CaGeWO6 in #33; ML-DFT-HSE06; clamped-ion dielectric permittivity ε(∞): 4.15
RuSi4P4 in #1; ML-DFT-HSE06; clamped-ion dielectric permittivity ε(∞): 12.4
Sr6ScGa(BO3)6 in #148; ML-DFT-r2SCAN; clamped-ion dielectric permittivity ε(∞): 3.11
ZrS2Br2 in C2/m; ML-r²SCAN and r²SCAN+rVV10; clamped-ion dielectric permittivity ε(∞): 4.89